compound & space group & case & functional & remark & result \\
\hline
ScNiBi & F$\bar{4}$3m & $\mathrm{H_{i}}$, growth conditions giving the lowest defect formation energy & ML-r²SCAN with HSE06 band edges & further charges may be stable & defect formation energy E^f for a mid-gap Fermi level 1.53 eV \\
YNaMo$_2$O$_8$ & I$\bar{4}$m2 & at a temperature of 300 K & ML-r²SCAN & - & isotope-pure lattice thermal conductivity (LTC) 2.25 W/mK \\
orthorhombic antiperovskite Ca$_3$GeO & Pnma & $\mathrm{Ge_{O}}$ & ML-DD-RSH-CAM & further charges may be stable & donor level (0/+) above E$_v$ 0.15 eV \\
amorphous MoBiS (atomic ratio Mo:Bi:S = 53:29:18) & - & - & ML-r²SCAN+rVV10 & a learned potential made the glass & formation energy per atom 0.07 eV atom⁻¹ \\
Cs10Ta3Bi10 & R-3m & (11-23) surface & ML-r²SCAN & - & surface energy σ 0.14 J/m² \\
CsAuTeS2 & C2/m & interstitial Te, in the growth that favours it most & ML-r²SCAN+rVV10 with HSE06 band edges & further charges may be stable & defect formation energy E^f for a mid-gap Fermi level 1.34 eV \\
GaAs0.4375Sb0.5625/InAs0.5P0.5 on InAs(001) & - & - & ML-HSE06 + spin-orbit coupling & this method failed a lab check & conduction band step from GaAs$_{0.4375}$Sb$_{0.5625}$ to InAs$_{0.5}$P$_{0.5}$ -0.24 eV \\
Fd-3m MgIn2S4(100) on Pm-3m YB6(111) & - & - & ML-r²SCAN+rVV10 & this method failed a lab check & W$_{sep}$ 0.96 J/m² \\
La0.5Bi0.5LuO3/BaTiO3 on Ba0.5Ca0.5Sn0.75Ti0.25O3(001) & - & - & an ML model of a dielectric-dependent hybrid + spin-orbit coupling & this method failed a lab check & valence band step from BaTiO$_3$ to La$_{0.5}$Bi$_{0.5}$LuO$_3$ 0.90 eV \\
C$_{28}$H$_{24}$N$_6$ & P$\bar{1}$ & $\mathrm{v_{N}}$ & ML-r²SCAN with HSE06 band edges & further charges may be stable & donor level (0/+) above E$_v$ 0.36 eV \\
Im-3m Fe(110) on Pnma Ba3GeO(010) & - & - & ML-r²SCAN+rVV10 with HSE06 band edges & this method failed a lab check & electron barrier height 0.71 eV \\
CaNi2SiP & P4/nmm & - & ML-r²SCAN & - & formation energy from the elements -0.82 eV atom⁻¹ \\
Ir(001) in contact with MoSi-terminated A15-type Mo$_3$Si(001) & - & - & ML-r²SCAN+rVV10 & this method failed a lab check & W$_{sep}$ 5.38 J/m² \\
amorphous Si42S58 & - & - & ML-HSE & a learned potential made the glass & predicted band gap excluding tail states 3.29 eV \\
monolayer WS2 on Ir(110) & - & - & ML-r²SCAN+rVV10 & - & unrelaxed W$_{sep}$ 1.76 J/m² \\
amorphous Zr–Al–O (31.9 at.% Zr, 1.7 at.% Al and 66.4 at.% O) & - & - & ML-r²SCAN+rVV10 & a learned potential made the glass & Young's modulus 141 GPa \\
interface of Ga$_{0.125}$In$_{0.875}$As with GaSb$_{0.75}$P$_{0.25}$, strained to InAs$_{0.6875}$P$_{0.3125}$ (001) & - & - & ML-HSE06 + spin-orbit coupling & this method failed a lab check & valence band step from GaP$_{0.25}$Sb$_{0.75}$ to In$_{0.875}$Ga$_{0.125}$As -0.47 eV \\
Ga$_2$TeSe$_2$ & I4$_1$md & interchange of one Ga atom and one Te atom, charge: 0 & ML-r²SCAN+rVV10 & - & E$_f$ (close antisite pair) 4.17 eV \\
ZnBeSe$_2$ & Pca2$_1$ & - & ML-r²SCAN & - & formation energy from the elements -0.87 eV atom⁻¹ \\
Y$_4$Sc$_4$Ge$_{11}$SbC & Amm2 & - & ML-r²SCAN & - & predicted energy band gap 0.00 eV \\
crystalline V3NbN4 on amorphous SiO2 & - & - & ML-r²SCAN & a learned potential made the glass; this method failed a lab check & effective gate work function φ$_m$,eff 3.74 eV \\
NiCoSb & Fm$\bar{3}$m & - & ML-r²SCAN & without LO-TO splitting & highest Γ-point phonon frequency 234 1/cm \\
tetragonal NbTe$_4$(100)/rhombohedral Ca$_2$PI(10$\bar{1}$4) interface, lattice match 4 & - & - & ML-r²SCAN+rVV10 with HSE06 band edges & this method failed a lab check & electron barrier height 1.79 eV \\
Bi$_2$Sn$_2$Te$_5$ & P$\bar{3}$m1 & $\mathrm{F_{Te}}$ & ML-r²SCAN with HSE06 band edges & further charges may be stable & donor level (0/+) above E$_v$ 0.54 eV \\